In place of calculations or measurements, all entries below give a machine-learned model's estimate of what the named method would yield. Some random noise has been added.

The surrogate r2SCAN meta-GGA functional places the segregation energy per atom (most stable interface position minus a position inside the semiconductor) for In at a site normally held by Si at the boundary between SiGe(100) and a film of Tm (hcp) (remark: an idealized interface) at about -1.5 eV.
The predicted relaxed work of adhesion for the interface between Ir(001) and VN(110) containing a sheet density of 3.5e14 C atoms per cm² (remark: this method has passed no lab check, and failed one on pairs that react), using surrogate r2SCAN+rVV10, is 3.4 J m⁻².
Surrogate HSE06 hybrid DFT interstitial binding energy (relative to the existing neutral cluster and a distant neutral interstitial, positive if bound) for an interstitial Pd atom added to the dopant-decorated vacancy Se4V in diamond-cubic Ge: 0.98 eV.
What does surrogate r2SCAN meta-GGA give for the work of separation (relaxed separated slabs minus the joined interface, per unit area, with the impurity on its preferred side) of TiN(001) on Mo₂C(111) with 6.1e14 atoms/cm² of H where the two meet (remark: not checked against measurements)? 1.1 J m⁻².
When Mn on Ge's site next to interstitial B in zinc-blende SiGe (F-43m, an ordered alloy) is treated with surrogate HSE06 hybrid DFT, the binding energy for neutral pair from neutral constituents (energy released on pairing) is 3.58 eV.
The surrogate HSE06 hybrid DFT functional places the complex binding energy for neutral defects (> 0 is attractive) for Mo on Hf's site next to Sc on Hf's site in HfO2 (Pca21) at about 1.08 eV.
At the surrogate r2SCAN meta-GGA level, the bulk-to-interface transfer energy (dopant energy at the best interface site minus that in the semiconductor) for Mn at an interstitial site at the interface between Re and Ge(110) (remark: an idealized interface) is about -3.13 eV.
Within surrogate r2SCAN+rVV10, the film-substrate work of separation (including relaxation, with the impurity remaining on the surface where it is more stable) for an overlayer of Pd(001) on β-silicon nitride-structured Si₃N₄(0001) with a sheet density of 2.0e14 O atoms per cm² at the buried interface (remark: this method failed its lab check) comes to 2.16 J m⁻².
